These calculated values have been blurred a little, so none is exact.

Note on the MgS0.6875Se0.0625Te0.25/CdSe0.1875S0.8125 heterojunction on InP(001): electron barrier from the first layer into the second with approximate HSE06 + spin-orbit coupling is -1.27 eV.
With approximate HSE06 + spin-orbit coupling, the electron barrier from the first layer into the second for the Hg0.0625Cd0.9375S0.875Te0.125/CdSe0.4375S0.5625 heterojunction on InP(110) is about 0.2 eV.
If approximate HSE06 + spin-orbit coupling is used for the ZnTe0.0625Se0.9375/Zn0.6875Hg0.3125Se heterojunction on ZnSe0.9375Te0.0625(001), the resulting electron barrier from the first layer into the second is about -1.1 eV.
If approximate HSE06 + spin-orbit coupling is used for the In0.1875Al0.1875Ga0.625As/AlP0.6875As0.3125 heterojunction on GaAs(001), the resulting electron barrier from the first layer into the second is -0.08 eV.
In approximate HSE06 + spin-orbit coupling, the electron barrier from the first layer into the second associated with the AlSb0.25As0.75/Ga0.1875In0.8125P heterojunction on Al0.4375Ga0.5625As(001) is about -0.11 eV.
If you need the electron barrier from the first layer into the second for Si0.28125Ge0.71875/Si0.40625Ge0.59375 on Si0.40625Ge0.59375(001), approximate HSE06 + spin-orbit coupling gives about -0.1 eV.
Evaluating the electron barrier from the first layer into the second for the In0.1875Ga0.8125As0.375P0.625/GaAs heterojunction on GaAs(001) with approximate HSE06 + spin-orbit coupling gives -0.24 eV.
Result for the Al0.375Ga0.625As0.5625Sb0.4375/In0.375Al0.5Ga0.125As heterojunction on InP(001), approximate HSE06 + spin-orbit coupling level, electron barrier from the first layer into the second: -0.5 eV.
In approximate HSE06 + spin-orbit coupling, the electron barrier from the first layer into the second associated with the Hg0.5Zn0.5S0.5Se0.5/ZnSe heterojunction on ZnSe(001) is 0.88 eV.
Q: What is the approximate dielectric-dependent hybrid + spin-orbit coupling electron barrier from the first layer into the second for the β-In0.25Al0.75GaO3/β-Ga0.75Al1.25O3 heterojunction on β-Al1.25Ga0.75O3(010)? A: 0.9 eV.
For the β-Ga0.5Al1.5O3/β-Al0.5In0.25Ga1.25O3 heterojunction on β-Al1.25In0.25Ga0.5O3(001), we find the approximate dielectric-dependent hybrid + spin-orbit coupling electron barrier from the first layer into the second to be about -1.3 eV.
Going by approximate HSE06 + spin-orbit coupling, the electron barrier from the first layer into the second for Si0.0625Ge0.9375/Si0.5Ge0.5 on Ge(001) should be about -0.2 eV.
Our approximate HSE06 + spin-orbit coupling estimate of the electron barrier from the first layer into the second for the Ga0.9375In0.0625Sb/AlSb heterojunction on InAs0.6875Sb0.3125(110) is about 0.7 eV.
If approximate HSE06 + spin-orbit coupling is used for Al0.0625Ga0.9375As0.1875P0.8125/AlAs0.3125P0.6875 on GaP(001), the resulting electron barrier from the first layer into the second is -0.32 eV.
For the Al0.5625In0.4375As/In0.625Al0.375As0.5625P0.4375 heterojunction on InP(001), approximate HSE06 + spin-orbit coupling gives the electron barrier from the first layer into the second as about 0.04 eV.
According to approximate HSE06 + spin-orbit coupling, the electron barrier from the first layer into the second for the Ga0.25Al0.75As/Ga0.875In0.125As heterojunction on GaAs(001) equals -0.5 eV.
When the Ga0.5625In0.4375P/Al0.75Ga0.25P0.8125Sb0.1875 heterojunction on GaAs(001) is treated with approximate HSE06 + spin-orbit coupling, the electron barrier from the first layer into the second is about -0.17 eV.
